Estimates for ideal, clean interfaces

[ML-estimated r²SCAN+rVV10] hexagonal C(0001) on top of trigonal Li2ZrF6(10-11) (remark: this method failed a lab check: work of separation): work of separation = 0.21 J/m^2
[ML-estimated r²SCAN+rVV10] monoclinic TaSe3(001) on top of cubic AlP(110) (remark: this method failed a lab check: work of separation): work of separation = 0.5 J/m^2
[ML-estimated r²SCAN+rVV10] bcc Na(100) on top of orthorhombic Ni2Ge(100): work of separation = 1.37 J/m^2
[ML-estimated r²SCAN+rVV10] cubic YSb(100) on top of hexagonal MoC(10-10): work of separation = 1.68 J/m^2
[ML-estimated r²SCAN+rVV10] Ta-terminated TaN(0001) (ε-TaN type)–Ca(111) interface (remark: this method has passed no lab check, and failed one on pairs that react): work of separation = 3.02 J/m^2
[ML-estimated r²SCAN+rVV10] cubic TiC(100) on top of β′-TaRu(111): work of separation = 3.49 J/m^2
[ML-estimated r²SCAN+rVV10] cubic BaNbO3(100) on top of tetragonal ZrSiSe(001): work of separation = 1.18 J/m^2
[ML-estimated r²SCAN+rVV10] cubic GaN(100) on top of rhombohedral NaScO2(10-14): work of separation = 1.54 J/m^2
[ML-estimated r²SCAN+rVV10] cubic ZnAl2O4(100) on top of trigonal MgBe2N2(10-11): work of separation = 1.56 J/m^2
[ML-estimated r²SCAN+rVV10] orthorhombic HfTe5(010) on top of rhombohedral TlBiS2(0001) (remark: this method failed a lab check: work of separation): work of separation = 0.31 J/m^2
[ML-estimated r²SCAN+rVV10] tetragonal Pd4S(110) on top of fcc Al(111): work of separation = 4.29 J/m^2
[ML-estimated r²SCAN+rVV10] tetragonal Th2N2Te(101) on top of cubic ZnSe(110): work of separation = 0.61 J/m^2
[ML-estimated r²SCAN+rVV10] Cmcm CaPtO3(110) on I4/mmm Ba2ZrO4(001): work of separation = 1.08 J/m^2
[ML-estimated r²SCAN+rVV10] hexagonal CuS(0001) on top of rhombohedral RbSmO2(0001) (remark: this method failed a lab check: work of separation): work of separation = 0.82 J/m^2
[ML-estimated r²SCAN+rVV10] orthorhombic NiGe(001) on top of fluorite-type NiSi2(111): work of separation = 2.3 J/m^2
[ML-estimated r²SCAN+rVV10] fcc Cu(100) on top of orthorhombic InBr(010) (remark: this method failed a lab check: work of separation): work of separation = 0.98 J/m^2
[ML-estimated r²SCAN+rVV10] Fdd2 Au2O3(100) on R-3m YOF(0001): work of separation = 0.46 J/m^2
[ML-estimated r²SCAN+rVV10] γ′-Cu3Al(001) on top of β-BaO2H2(001) (remark: this method failed a lab check: work of separation): work of separation = 0.87 J/m^2
[ML-estimated r²SCAN+rVV10] Pnma Ru4Si3(001) on P63/mmc Ho(10-10): work of separation = 3.94 J/m^2
[ML-estimated r²SCAN+rVV10] TaN(110) (rock salt type)–RuAl(110) interface (remark: this method has passed no lab check, and failed one on pairs that react): work of separation = 4.24 J/m^2
[ML-estimated r²SCAN+rVV10] body-centered tetragonal In(110) on top of rhombohedral RbDyO2(10-11) (remark: this method failed a lab check: work of separation): work of separation = 0.8 J/m^2
[ML-estimated r²SCAN+rVV10] cubic FeNi3(110) on top of fcc Ni(111): work of separation = 3.95 J/m^2
[ML-estimated r²SCAN+rVV10] fcc Ag(111) on top of rhombohedral Y2C(10-14): work of separation = 1.83 J/m^2
[ML-estimated r²SCAN+rVV10] B-terminated aluminium diboride-type MgB2(10−14)–W(110) interface (remark: this method has passed no lab check, and failed one on pairs that react): work of separation = 3.55 J/m^2